ML estimates for real and hypothetical materials (not calculations):

At the ML-r2SCAN level, magnesium chromate(VI) (MgCrO4) (space group C2/m, no. 12) shows a static dielectric constant κ of 7.6. At the ML-HSEsol level, Sr2CdO2Cl2 (space group C2/m, no. 12) shows a static dielectric constant κ of 10.4. At the ML-r2SCAN and r2SCAN+rVV10 level, KCu2TaS4 (space group Ama2, no. 40) shows a static dielectric constant κ of 8.5. According to ML-r2SCAN, LiSr3PO6 (space group R-3c, no. 167) has a static dielectric constant κ of 14.1. According to ML-r2SCAN, CsCaAsO4 (space group P2_1/m, no. 11) has a static dielectric constant κ of 7.9. According to ML-r2SCAN+U, with HSE06's ε∞, BaLaFeSnO6 (space group Pc, no. 7) has a static dielectric constant κ of 25.5. According to ML-r2SCAN and r2SCAN+rVV10, In4GaSnBiS10 (space group P-1, no. 2) has a static dielectric constant κ of 27.7. At the ML-r2SCAN+U and HSE06 level, Co2(SO3)F2 (space group Pnma) shows a static dielectric constant κ of 6.6.